Estimates, from a fitted model

# ML-estimated total thermal conductivity [W/m·K]; ML-estimated Debye temperature Θ_D [K]; ML-estimated heat of formation [eV per atom]; ML-estimated modulus of elasticity [GPa]
SbCrO3, 3.2 442 -1.9 167
Zn0.54Ca0.46O, 4.7 472 -2.5 144
YMg2Bi2, 3.6 228 -0.60 68
Mg3Si2S6 (P-31c), 3.8 375 -1.3 72
Cu5Te2Zn2, 14 214 -0.20 67
Sr4GdB3O10, 1.5 408 -3.3 100
Pb0.9Sn0.1S (Pnma), 0.8 194 -0.49 62
Cr2Te4S11, 1.5 208 -0.26 35.5
Nb0.41Ta0.59Se2, 5.1 208 -0.9 69
CoBiS, 3.3 289 -0.31 131
MnAs1.96P0.04, 2.8 357 -0.27 132
Ca3BSb3, 1.9 232 -0.73 53
Na0.2Rb0.8I, 1.0 116 -1.7 14.3
TlFeO2, 3.5 245 -1.3 65
Ge2PdS6 (C2/m), 13 242 -0.39 45.2
Rb3In2I6Br3, 0.35 107 -1.2 14.1
Ca5PPd2, 11 247 -0.75 52
Sr2LaNbO6 (P21/c), 1.8 407 -3.3 153
Na3Ga5O9, 5.8 425 -2.2 96
Li2MgGaF7, 3.6 489 -3.3 94
Cs3B20, 31 732 -0.13 261
Co0.6392Cd0.0408Ag0.3InTe2, 1.1 170 -0.28 43.5
Yb2Sr9Ga3P11, 1.4 288 -1.2 77
Sc0.96Yb0.04BO3, 18 686 -3.4 209